Surrogate-model predictions

ML-estimated r2SCAN+rVV10 run on cubic HfN(100) with a cubic ZrRu(110) overlayer finished: ideal work of separation = 3.19 J m⁻²
ML-estimated r2SCAN+rVV10 run on B2 HoHg(100) with a hexagonal Zn(0001) overlayer finished: ideal work of separation = 2.19 J m⁻²
ML-estimated r2SCAN+rVV10 run on cubic ZrN(100) with an orthorhombic CuSe2(010) overlayer finished: ideal work of separation = 1.61 J m⁻²
ML-estimated r2SCAN+rVV10 run on TiAl-terminated Ti3AlC(111) (antiperovskite type)/Rh(111) interface (remark: this method has passed no lab check, and failed one on pairs that react) finished: ideal work of separation = 5.83 J m⁻²
ML-estimated r2SCAN+rVV10 run on rhombohedral RbSmO2(10-14) with a cubic ZnS(110) overlayer finished: ideal work of separation = 0.66 J m⁻²
ML-estimated r2SCAN+rVV10 run on Re(0001) on Al-ended Nb2AlC(0001) (211 MAX structure) (remark: this method has passed no lab check, and failed one on pairs that react) finished: ideal work of separation = 4.44 J m⁻²
ML-estimated r2SCAN+rVV10 run on Pbcn FeAl3Si2(100) on F-43m BeSe(110) (remark: this method failed a lab check: work of separation) finished: ideal work of separation = 0.77 J m⁻²
ML-estimated r2SCAN+rVV10 run on Pm-3m YPt3(111) on P-3m1 MgAl2C2(0001) (remark: this method failed a lab check: work of separation) finished: ideal work of separation = 2.4 J m⁻²
ML-estimated r2SCAN+rVV10 run on MoB2(10−14) (rhombohedral MoB2 type)/Ni(111) interface (remark: this method has passed no lab check, and failed one on pairs that react) finished: ideal work of separation = 3.92 J m⁻²
ML-estimated r2SCAN+rVV10 run on F-43m TiPtGe(100) on P63/mmc Na3P(0001) finished: ideal work of separation = 1.43 J m⁻²
ML-estimated r2SCAN+rVV10 run on I4/mcm V5Si3(110) on I4/mcm Mo5Si3(110) finished: ideal work of separation = 5.91 J m⁻²
ML-estimated r2SCAN+rVV10 run on antifluorite Na2O(110) with a TiSi2(021) (Cmcm) overlayer (remark: this method failed a lab check: work of separation) finished: ideal work of separation = 1.72 J m⁻²
ML-estimated r2SCAN+rVV10 run on cubic Ca(100) with a cubic Nb3Sn(110) overlayer finished: ideal work of separation = 1.99 J m⁻²
ML-estimated r2SCAN+rVV10 run on cubic HfRu(110) with an orthorhombic Ag3Sn(001) overlayer finished: ideal work of separation = 2.86 J m⁻²
ML-estimated r2SCAN+rVV10 run on cubic Ca(100) with a hexagonal Mn5Ge3(10-10) overlayer finished: ideal work of separation = 1.93 J m⁻²
ML-estimated r2SCAN+rVV10 run on Ca(001) on MgO(110) (rock salt structure) (remark: this method failed a lab check: a work of adhesion's change between two substrates) finished: ideal work of separation = 1.68 J m⁻²